Machine-learned estimates follow: all values approximate what the named method would give, and none is a calculation or measurement. Some random noise has been added.

Surrogate HSE puts the overall cluster binding energy (all species neutral, positive when more stable than the fully separated parts) for the Zn2InV cluster in Si at 5.47 eV.
System: a layer of Pd (001) on a substrate of PtCoO2 (01-12) (delafossite structure) with 1.2e15 nitrogen atoms per square centimetre sandwiched between them (remark: this method has passed no lab check, and failed one on pairs that react); functional: surrogate r2SCAN+rVV10; impurity-modified work of separation: about 0.44 J/m2.
The surrogate HSE functional places the E$_{bind}$ for neutral defects (energy cost of separating the pair) for Hf on Zr's site next to Mn on Zr's site in monoclinic ZrO2 (P21/c) at 0.1 eV.
Checked the surrogate r2SCAN+rVV10 relaxed film-substrate work of separation for a layer of Pd (001) on a substrate of CdF2 (111) (fluorite structure) with hydrogen at a coverage of 1/4 ML sandwiched between them (remark: this method failed a lab check: a work of adhesion's change between two substrates) and got 1.0 J/m2.
System: Ni (111) on N-terminated Ta2N (11-21) (ε-Fe2N structure) with 7.8e14 nitrogen atoms per square centimetre trapped beneath the film (remark: not checked against measurements); functional: surrogate r²SCAN; relaxed work of separation (cost per unit area of detaching the film, with the impurity on the more favourable face): about 1.1 J/m2.
The short answer is that the surrogate HSE E_bind for neutral pair from neutral constituents (positive means attraction) for the Moᵢ–Nᵢ pair in zinc-blende gallium antimonide is 2.6 eV.
